monoclinic CaCo4Zn2 [C2, monoclinic] was studied in ML-r²SCAN, where its maximum plasma frequency equals 4.26 eV.

hexagonal Pt2As [P63/mmc, hexagonal] was studied in ML-r²SCAN, where its maximum plasma frequency equals 5.92 eV.

orthorhombic Ti6VZn5 [Cmmm, orthorhombic] was studied in ML-r²SCAN, where its maximum plasma frequency equals 1.88 eV.

Within ML-r²SCAN, trigonal Sr5Co2Au5 [P-31m, trigonal] is found to have a maximum plasma frequency of 2.69 eV.

Within ML-r²SCAN, orthorhombic Ag2NiSn [F222, orthorhombic] is found to have a maximum plasma frequency of 4.66 eV.

Within ML-r²SCAN, rhombohedral Hf2NbHgB4 [R-3m, rhombohedral] is found to have a maximum plasma frequency of 4.40 eV.

trigonal Zr16MnRe2SnPt [P3, trigonal] was studied in ML-r²SCAN, where its maximum plasma frequency equals 2.19 eV.

rhombohedral TiRh4Ge2 [R-3m, rhombohedral] was studied in ML-r²SCAN, where its maximum plasma frequency equals 2.83 eV.

Within ML-r2SCAN+U, rhombohedral MgCu2Fe3O8 [R-3m, rhombohedral] is found to have a maximum plasma frequency of 1.20 eV.

Within ML-r²SCAN, orthorhombic CaSrCuGePd2 [Fmmm, orthorhombic] is found to have a maximum plasma frequency of 4.65 eV.

Within ML-r²SCAN, monoclinic VSi8Rh8W7 [C2/m, monoclinic] is found to have a maximum plasma frequency of 2.97 eV.

Within ML-r2SCAN+rVV10, orthorhombic Cr2Co2Te2IrW2Se7 [Pmmm, orthorhombic] is found to have a maximum plasma frequency of 2.12 eV.

hexagonal Sr4Au3Sn [P-6, hexagonal] was studied in ML-r²SCAN, where its maximum plasma frequency equals 3.57 eV.

Within ML-r²SCAN, tetragonal TaPd2Zn [P4/mmm, tetragonal] is found to have a maximum plasma frequency of 5.85 eV.

Within ML-r²SCAN, trigonal Ba2Pd12Bi7 [P-3, trigonal] is found to have a maximum plasma frequency of 3.41 eV.

Within ML-r²SCAN, TiAlP4 [P6/mmm] is found to have a maximum plasma frequency of 4.97 eV.

rhombohedral Mg4Zr2Ga [R-3m, rhombohedral] was studied in ML-r²SCAN, where its maximum plasma frequency equals 3.84 eV.

orthorhombic La2Er2Pd [Immm, orthorhombic] was studied in ML-r²SCAN, where its maximum plasma frequency equals 3.74 eV.

Within ML-r²SCAN, tetragonal YZrZnPd9 [P4/mmm, tetragonal] is found to have a maximum plasma frequency of 4.14 eV.

Within ML-r²SCAN, orthorhombic Tb3InSi [Fmmm, orthorhombic] is found to have a maximum plasma frequency of 2.24 eV.

Within ML-r²SCAN, ScSn2 [P6222] is found to have a maximum plasma frequency of 4.50 eV.

tetragonal ZrRh4Ta2Al [P4/mmm, tetragonal] was studied in ML-r²SCAN, where its maximum plasma frequency equals 4.94 eV.

tetragonal Zr2Pd3CuMn4 [P-4m2, tetragonal] was studied in ML-r²SCAN, where its maximum plasma frequency equals 2.65 eV.

Within ML-r²SCAN, hexagonal AlB2As2O [P6/mmm, hexagonal] is found to have a maximum plasma frequency of 6.04 eV.

hexagonal SrMgPt2P2 [P63/mmc, hexagonal] was studied in ML-r²SCAN, where its maximum plasma frequency equals 6.06 eV.

tetragonal Ca5Au2Tl [I4/mcm, tetragonal] was studied in ML-r²SCAN, where its maximum plasma frequency equals 2.72 eV.

orthorhombic SiSn3Bi6As2 [Pmm2, orthorhombic] was studied in ML-r²SCAN, where its maximum plasma frequency equals 4.69 eV.

Within ML-r²SCAN, tetragonal La8CuGe5 [I-4, tetragonal] is found to have a maximum plasma frequency of 1.18 eV.

Within ML-r²SCAN, orthorhombic Sr8La8SiNi4Bi [Pmmn, orthorhombic] is found to have a maximum plasma frequency of 1.80 eV.

Fe2Ni9Ir [P4/mmm] was studied in ML-r²SCAN, where its maximum plasma frequency equals 5.60 eV.

Within ML-r2SCAN+rVV10, monoclinic In3AgLa2Te6 [C2/m, monoclinic] is found to have a maximum plasma frequency of 1.82 eV.

Within ML-r²SCAN, trigonal La2Pd4As3P [P-3m1, trigonal] is found to have a maximum plasma frequency of 4.19 eV.